About these data: all values are estimated by a machine-learned model of the named method and are neither calculated nor measured. Some random noise has been added.

Evaluating the defect-defect binding energy for one Cr atom adsorbed on the sheet in the first coordination shell of an adsorbed Hf atom in monolayer MoSe2 (remark: all defects neutral) with estimated HSE06 gives 2.0 eV.
Checked the estimated r2SCAN work of separation (relaxed, with the impurity staying on whichever surface gives the lower energy) for the Cu(111)-on-Sr-ended SrMoO3(001) (cubic perovskite structure) interface carrying C at 12.7 atoms per nm² (remark: not checked against measurements) and got 1.2 J/m².
Property: segregation energy per dopant atom; system: the Ni2Ge (Co2Si type)/Si(110) heterointerface hosting interstitial Co (remark: an idealized interface); estimated r2SCAN value: -2.3 eV.
Using estimated HSE06, we find that the neutral-state binding energy for a complex of a substitutional vanadium atom and Sc at an interstitial site at nearest-neighbour separation in Si (Fd-3m) is about 1.75 eV.
The estimated HSE06 number for the total complex binding energy (summed formation energies of the neutral constituents minus that of the neutral cluster) of a single GaPV defect in Si (Fd-3m) is 3.26 eV.
The entry for a single As atom replacing Si in the first coordination shell of an extra Sc atom between lattice sites in silicon records the estimated HSE06 pair binding energy (neutral charge states, negative if unbound) as 0.4 eV.
Note that the estimated HSE06 association energy (energy released on pairing, with all species neutral) for the 1NN complex of Au substituting for W with one Ag atom in an interstitial position in WS2 (P63/mmc) is 1.45 eV.
Next is the defect formed when a single Ti vacancy captures interstitial Cl in TiO2 (P42/mnm), where estimated HSE06 puts the binding energy (separated minus paired, all defects neutral) at 5.2 eV.
The estimated HSE06 prediction for the defect-defect binding energy of a pair of adjacent defects in GaAs comprising H at a site normally held by As and one P atom in place of a host Ga atom (remark: all defects neutral) is 1.9 eV.
The estimated r2SCAN bulk-to-interface segregation energy for Bi substituting for Si placed at the Mo (bcc)-on-Si(111) interface (remark: an idealized interface) is -0.53 eV.
